Surrogate-model predictions

| Crystal | Symmetry | System | Method | Result |
|---|---|---|---|---|
| 4H-SiC | P63mc | Bi_C-In_C complex | surrogate HSE06 | pair binding energy for a Fermi level at the valence band's top -0.32 eV |
| monoclinic HfO2 | - | indium on the hafnium site next to lanthanum on the hafnium site | ML-estimated HSE06 | binding energy with the Fermi level at the host's own trapped hole's level 0.9 eV |
| diamond cubic Si | - | complex of one Pd atom in place of a host Si atom and substitutional Bi on the Si site at nearest-neighbour separation | ML-estimated HSE06 | binding energy of the neutral pair 0.82 eV |
| α-Al2O3 | R-3c | Zn occupying one Al site in the first coordination shell of a single In atom replacing Al | estimated HSE06 | association energy for In_Al(-2) + Zn_Al(-1) → In_Al–Zn_Al(-3) -0.62 eV |
| wurtzite AlN | - | H interstitial paired with Ga at a site normally held by Al at nearest-neighbour distance | ML-estimated HSE06 | binding energy of the +1 complex 0.16 eV |
| α-GaN | - | complex of an interstitial F atom and substitutional Hf on the Ga site at nearest-neighbour separation | estimated HSE06 | binding energy (positive if they attract) (Hf_Ga(+1) + F_i(-1) → Hf_Ga–F_i(0)) 1.03 eV |